Properties predicted by machine learning for real and hypothetical materials.

- (11-1) Ba2Cu(PO4)2 surface in C2/m, from the bulk band edges: ML-DFT-HSE06 ionization potential 6.2 eV
- (100) SrHg4Te5 surface in I-4m2, from the bulk band edges: ML-r2SCAN+rVV10 ionization potential 5.0 eV
- Po2P5SO7 in I4/mmm, (103) surface, from the bulk band edges: ML-DFT-r2SCAN ionization potential 5.6 eV
- (106) Hf2Pd2InSb surface in I-42d, from the bulk band edges: ML-DFT-HSE06 ionization potential 4.3 eV
- (110) TaO2At surface in Cmcm, from the bulk band edges: ML-DFT-r2SCAN ionization potential 5.3 eV
- (100) Ca4Ru2O9 surface in P21/c, from the bulk band edges: ML-DFT-HSE06 ionization potential 4.4 eV
- (100) zinc germanium dinitride surface in P21/c, from the bulk band edges: ML-DFT-HSE06 ionization potential 6.2 eV
- Ag2Cu2SeO6 in C2/m, (001) surface, from the bulk band edges: ML-DFT-r2SCAN ionization potential 3.6 eV
- (011) CsCuWS4 surface in P21/m, from the bulk band edges: ML-DFT-HSE06 ionization potential 5.4 eV
- CrO in Pmmn, (010) surface, from the bulk band edges: ML-DFT-HSE06 ionization potential 4.7 eV
- Cs2MnCl4 in I4/mmm, (110) surface, from the bulk band edges: ML-r2SCAN+rVV10 ionization potential 6.5 eV
- (0001) LiInSeS surface in P-3m1, from the bulk band edges: ML-DFT-HSE06 ionization potential 6.2 eV
- LaHfF7 in P21/c, (10-2) surface, from the bulk band edges: ML-DFT-HSE06 ionization potential 11.3 eV
- (101) Ba3Ti6Zn8Pb2O25 surface in P21, from the bulk band edges: ML-DFT-r2SCAN ionization potential 5.9 eV
- (0001) yttrium oxytelluride surface in P-3m1, from the bulk band edges: ML-DFT-r2SCAN ionization potential 4.0 eV
- (110) Rb2CdSiTe4 surface in I-42m, from the bulk band edges: ML-r2SCAN+rVV10 ionization potential 3.3 eV
- (11-21) neodymium(III) phosphate surface in P6222, from the bulk band edges: ML-DFT-HSE06 (remark: 4f levels left out) ionization potential 8.6 eV
- (10-11) MgVS2 surface in R-3m, from the bulk band edges: ML-r2SCAN+rVV10 ionization potential 4.4 eV
- (011) CdAu2F8 surface in P21/c, from the bulk band edges: ML-DFT-r2SCAN ionization potential 9.4 eV
- (110) GaYTeO6 surface in P42nm, from the bulk band edges: ML-DFT-HSE06 ionization potential 8.6 eV
- (102) BaLa2FeS5 surface in I4/mcm, from the bulk band edges: ML-DFT-r2SCAN ionization potential 4.2 eV
- (01-15) YCuO2 surface in R-3m, from the bulk band edges: ML-DFT-r2SCAN ionization potential 4.7 eV
- (110) LiCoGaF6 surface in P42nm, from the bulk band edges: ML-DFT-HSE06 ionization potential 8.5 eV
- Mg2Zr3Sn2HgO13 in P1, (20-1) surface, from the bulk band edges: ML-DFT-r2SCAN ionization potential 7.0 eV